Machine-learning estimates for possibly hypothetical materials (not first-principles results)

Task: estimate the ML-r2SCAN+rVV10 with HSE06 band edges result for F on Se's site in LaYIn2Se4 (P2/m) (remark: further charges may be stable).
Answer: (+/0) charge transition level above the VBM 0.87 eV

Q: What does ML-HSE06 hybrid DFT give for amorphous Ge21As10Se69 (remark: a learned potential made the glass)?
A: The estimated electronic gap not counting tail states is 2.37 eV.

Q: What does ML-r2SCAN meta-GGA give for a (010) slab of orthorhombic Al₃YGe₃ (Cmc2₁)?
A: The vacuum work function is 4.34 eV.

Task: estimate the ML-r2SCAN meta-GGA result for a (010) slab of orthorhombic Zn₃TeS₂ (Cmc2₁) (from the bulk band edges).
Answer: ionization potential (IP) 5.89 eV

Q: What does ML-r2SCAN with HSE06's shift give for amorphous Ag₅In₂₂Se₅₇Si₁₆ (remark: a learned potential made the glass; this method failed a lab check)?
A: The estimated band gap energy by the Tauc method is 1.41 eV.

Q: What does ML-r2SCAN+rVV10 with HSE06 band edges give for Co on the Sb site in cubic AuCa₂Sb (Fm-3m) (remark: further charges may be stable)?
A: The (0/−) charge transition level above the VBM is 0.00 eV.

Q: What does ML-r2SCAN meta-GGA give for Ga7BSe20 (Cm)?
A: The ε(0) is 15.1.

Task: estimate the ML-r2SCAN with HSE06 band edges result for a VRh₃/CdSe(10-10) Schottky junction (remark: this method failed a lab check).
Answer: electron Schottky barrier -0.07 eV

Q: What does ML-r2SCAN meta-GGA give for amorphous Sr₀.₆₉Si₀.₂₆Ti₀.₀₅OxNy (N/(N+O) = 0.17) (remark: a learned potential made the glass)?
A: The estimated band gap including tail states is 2.57 eV.

Task: estimate the ML-r2SCAN meta-GGA result for hexagonal Pb₃Sr₅As (P6₃/mcm).
Answer: plasma frequency ωp 1.78 eV

Task: estimate the ML-HSE06 hybrid DFT result for a (11-1) slab of monoclinic IrCa₃O₆ (P2₁/c) (from the bulk band edges).
Answer: ionization potential (IP) 5.70 eV

Task: estimate the ML-r2SCAN meta-GGA result for YAg2CrS4 (I222).
Answer: E_f -1.00 eV per atom

Q: What does ML-r2SCAN+rVV10 give for a (10-1) slab of monoclinic AgYBaS₃ (P2₁/m) (from the bulk band edges)?
A: The ionization potential (IP) is 3.58 eV.

Task: estimate the ML model of a dielectric-dependent hybrid + spin-orbit coupling result for SrZrO3/KTa0.5Nb0.5O3 on KTaO3(001) (remark: this method failed a lab check).
Answer: VBO (SrZrO₃ relative to KTa₀.₅Nb₀.₅O₃) -0.34 eV

Q: What does ML-r2SCAN meta-GGA give for tetragonal BiThLaTe (P4/nmm)?
A: The plasma frequency ωp is 3.66 eV.

Task: estimate the ML-HSE06 + spin-orbit coupling result for In0.1875Al0.75Ga0.0625As/In0.5625Ga0.4375P on GaAs(001) (remark: this method failed a lab check).
Answer: VBO (In₀.₁₈₇₅Al₀.₇₅Ga₀.₀₆₂₅As relative to In₀.₅₆₂₅Ga₀.₄₃₇₅P) 0.12 eV

Task: estimate the ML-r2SCAN meta-GGA result for orthorhombic ZnTa₅ (Cmmm).
Answer: modulus of elasticity in shear 62 GPa

Q: What does an ML model of a dielectric-dependent hybrid + spin-orbit coupling give for the β-Al₀.₂₅In₀.₂₅Ga₁.₅O₃–β-(AlₓIn₁₋ₓ)₂O₃ (x = 0.75) heterointerface on β-Al₀.₂₅Ga₁.₇₅O₃(−201) (remark: this method failed a lab check)?
A: The CBO (β-Al₁.₅In₀.₅O₃ relative to β-Al₀.₂₅In₀.₂₅Ga₁.₅O₃) is 0.88 eV.

Task: estimate the ML-r2SCAN with HSE06 band edges result for Ga on Cd's site in CdGaAsS (R3m) (remark: further charges may be stable).
Answer: (+/0) charge transition level above the VBM 1.40 eV

Task: estimate the ML-r2SCAN+rVV10 result for rhombohedral Pt₃MgSe₈ (R-3) (temperature: 300).
Answer: isotope-pure κph at T = 300 K, averaged over directions (BTE, r2SCAN) 11.9 W/(m·K)

Task: estimate the ML-r2SCAN with HSE06's shift result for amorphous Nb₀.₈₈Zr₀.₁₂O₂.₄₄ (remark: a learned potential made the glass; this method failed a lab check).
Answer: estimated band gap energy by the Tauc method 4.17 eV

Q: What does ML-r2SCAN+rVV10 give for half-Heusler YNiSb(110) on monoclinic As₂Te₃(100) (remark: this method failed a lab check)?
A: The ideal work of separation is 1.24 J/m².

Q: What does ML-r2SCAN meta-GGA give for orthorhombic Ni₆Th₅ (Cmmm)?
A: The plasma frequency ωp is 3.76 eV.

Task: estimate the ML-r2SCAN meta-GGA result for monoclinic CuCsPTeSe₂ (P2₁/c).
Answer: B0 13.7 GPa